These calculated values have been blurred a little, so none is exact

F_{N}–B_{Ga} in α-gallium(III) nitride was studied in approximate hybrid DFT (HSE06), where its (+2/0) CTL above the VBM equals 2.44 eV.
Within approximate hybrid DFT (HSE06), C_{O}–C_{O} in monoclinic HZO (HfZrO4) [Pc] (ordered alloy phase) (remark: a level of C_O–C_O may be missing) is found to have a (-2/-4) CTL above the VBM of 4.33 eV.
Within approximate hybrid DFT (HSE06), S on O's site next to interstitial Ga in β-Ga2O3 [C2/m] (remark: S_O–Ga_i(+5) may not be converged; S_O–Ga_i(+3) may not be converged) is found to have a (+5/+3) CTL above the VBM of 1.45 eV.
Within approximate DFT (r2SCAN), Sn_{i} diffusion in cubic yttrium aluminum garnet (Y3Al5O12) [Ia-3d] (garnet, +4 charge state) (remark: r2SCAN's barrier changed by -0.30 eV from the smaller supercell to the larger, so it may not be converged in the cell's size; In r2SCAN a form with the displaced host atom further from the guest, or the host further rearranged, lies up to 0.2 eV below the lowest compact form) is found to have a 3D migration barrier of 1.98 eV.
Within approximate hybrid DFT (HSE06), Cu_{i}–Zr_{Hf} in monoclinic hafnia is found to have a (+2/+1) CTL above the VBM of 2.66 eV.
N_{O}–Cu_{Zn} in B4 zinc(II) oxide was studied in approximate hybrid DFT (HSE06) (remark: the host may rearrange around N_O(+3)), where its binding energy of the complex for Cu_{Zn}⁰ + N_{O}⁺³ → (Cu_{Zn}–N_{O})⁺³ (positive if bound) equals 1.03 eV.
Within approximate DFT (r2SCAN), Cu migration by the vacancy mechanism in BeO [P63mc] (wurtzite, on Be's site, paired with a vacancy of Be, charge -2, unpaired electrons: 1) is found to have a ΔEm for migration in the (0 0 1) plane of 2.21 eV.
Within approximate hybrid DFT (HSE06), V_{Al}–S_{N} in wurtzite aluminum nitride [P63mc] (remark: S_N–v_Al can rearrange into a lower defect; v_Al can rearrange into a lower defect) is found to have a binding energy of the complex for neutral pair from neutral constituents (positive if bound) of 5.92 eV.
Te_{As}–O_{As} in ZB gallium(III) arsenide was studied in approximate hybrid DFT (HSE06) (remark: the host may rearrange around O_As–Te_As(0)), where its (+2/0) CTL above the VBM equals 0.67 eV.